A machine-learned model estimated all of the following values to approximate the stated functional; they are not calculations or measurements. Some random noise has been added.

The surrogate HSE06 value of the defect-defect binding energy for interstitial Ni and one Ti atom in an interstitial position side by side in polar orthorhombic HfO2 (remark: all defects neutral) is 0.7 eV.
Turning to an extra Al atom on the monolayer and a single Te atom replacing Se on neighbouring sites in monolayer MoSe2, the surrogate HSE06 defect-pair binding energy (all species neutral, positive for attraction) amounts to 0.4 eV.
Surrogate HSE06 puts the binding energy (drop in energy from two distant neutral defects to one neutral pair) for the Ba-on-Zr substitution and B at a site normally held by Zr on neighbouring sites in ZrO2 at about 1.11 eV.
For one As atom in place of a host In atom in the first coordination shell of substitutional Te on the O site in bixbyite In2O3, we find the surrogate HSE06 pair binding strength (energy by which the neutral pair lies below its separate neutral constituents) to be 0.20 eV.
At the surrogate HSE06 level, the defect binding energy (pair and separate parts all uncharged, positive means bound) for the nearest-neighbour configuration of Pd substituting for Mo and the Mo vacancy in MoS2 (P63/mmc) is about 0.4 eV.
The predicted defect-pair binding energy for one Pd atom in an interstitial position and a single vanadium interstitial on neighbouring sites in zinc-blende CdTe (remark: all defects neutral), using surrogate HSE06, is 1.6 eV.
The surrogate HSE06 functional places the defect-pair binding energy for a single Co atom replacing Zr immediately neighbouring the W interstitial in monoclinic ZrO2 (remark: all defects neutral) at 6.95 eV.
The pair binding strength (energy by which the neutral pair lies below its separate neutral constituents) that surrogate HSE06 assigns to a defect pair in SiC (F-43m) with the W interstitial next to a single Sc interstitial is 3.5 eV.
For a complex of Te substituting for P and Pt at an interstitial site at nearest-neighbour separation in GaP, surrogate HSE06 gives the defect-pair binding energy (all species neutral, positive for attraction) as 0.26 eV.
For the defect-defect binding energy for the first-neighbour pair formed by B occupying one Si site and an extra Na atom between lattice sites in SiC (F-43m) (remark: all defects neutral), the surrogate HSE06 value is 3.05 eV.
Our surrogate HSE06 estimate of the neutral binding energy (referenced to the two isolated neutral defects, positive if pairing is favoured) for substitutional Pt on the Sn site and the Cd_Sn substitutional defect on neighbouring sites in rutile SnO2 is 0.38 eV.
In the case of an empty In lattice site and the B_Zn substitutional defect side by side in InGaZnO4, the neutral-state binding energy from surrogate HSE06 is about 2.9 eV.
Checked the surrogate HSE06 defect binding energy (pair and separate parts all uncharged, positive means bound) for Cu substituting for W paired with the Fe interstitial at nearest-neighbour distance in bulk 2H-WS2 and got 3.2 eV.
The surrogate HSE06 pair stabilization energy (energy saved by combining two neutral defects into a neutral complex) for a pair of adjacent defects in zinc-blende CdTe comprising a single F atom replacing Te and one Na atom in place of a host Cd atom is about 2.4 eV.
What does surrogate HSE06 give for the defect-defect binding energy of the nearest-neighbour pair of Si substituting for N and the Sn_B substitutional defect in BN (F-43m) (remark: all defects neutral)? 3.9 eV.
